Estimated by a model fitted to DFT

According to ML-estimated r²SCAN+rVV10, a C(111) [Fd3̄m]/RuAs₂(101) [Pnnm] junction has an ideal work of separation (W_sep) of 3.86 J/m². According to ML-estimated r²SCAN+rVV10, a ScGe₂(010) [Cmcm]/ScAuSn(110) [F4̄3m] junction (remark: this method failed a lab check: work of separation) has an ideal work of separation (W_sep) of 2.17 J/m². According to ML-estimated r²SCAN+rVV10, a MgCu₂(110) [Fd3̄m]/TaSe₃(001) [P2₁/m] junction has an ideal work of separation (W_sep) of 1.61 J/m². According to ML-estimated r²SCAN+rVV10, an YPt₂(100) [Fd3̄m]/GaN(112̄0) [P6₃mc] junction (remark: this method failed a lab check: work of separation) has an ideal work of separation (W_sep) of 2.49 J/m². At the ML-estimated r²SCAN+rVV10 level, a Ti₄O₅(101) [I4/m]/YB₂(101̄0) [P6/mmm] junction shows an ideal work of separation (W_sep) of 5.14 J/m². At the ML-estimated r²SCAN+rVV10 level, the Sr-terminated SrZrO₃(101) (orthorhombic perovskite structure)–Ce(111) interface (remark: this method failed a lab check: a work of adhesion's change between two substrates) shows a separation work of 1.27 J/m². At the ML-estimated r²SCAN+rVV10 level, P63/mmc Pt2Si3(0001) on P63/m Ca5P3O12F(11-20) (remark: this method failed a lab check: work of separation) shows an ideal work of separation (W_sep) of 0.92 J/m². According to ML-estimated r²SCAN+rVV10, a TiN(100) [Fm3̄m]/DyNiSb(100) [F4̄3m] junction (remark: this method failed a lab check: work of separation) has an ideal work of separation (W_sep) of 1.65 J/m².